1. La8AuGe5 (space group I-4): ML-r2SCAN plasma energy ħω_p 1.13 eV
2. PtCu3Be4 (space group Im-3m): ML-r2SCAN plasma energy ħω_p 7.72 eV
3. Sc5SbS4 (space group Immm): ML-r²SCAN+rVV10 plasma energy ħω_p 4.68 eV
4. Mg5Zn6 (space group Cmmm): ML-r2SCAN plasma energy ħω_p 6.47 eV
5. LaRh3BP (space group I4mm): ML-r2SCAN plasma energy ħω_p 3.10 eV
6. Y4Co3Mn (space group R-3m): ML-r2SCAN plasma energy ħω_p 2.99 eV
7. YSiGe5Pt4 (space group C2): ML-r2SCAN plasma energy ħω_p 3.15 eV
8. CaTcB4 (space group P6/mmm): ML-r2SCAN plasma energy ħω_p (r2SCAN) 4.17 eV
9. Hf8Mg4Mn3Ru2Se (space group C2/m): ML-r2SCAN plasma energy ħω_p 1.88 eV
10. Yb2MnGe2 (space group P4/mbm): ML-r2SCAN plasma energy ħω_p 1.68 eV
11. La2Pd6Si (space group R-3m): ML-r2SCAN plasma energy ħω_p 3.57 eV
12. Mn2PdAu (space group P4/mmm): ML-r2SCAN plasma energy ħω_p 4.26 eV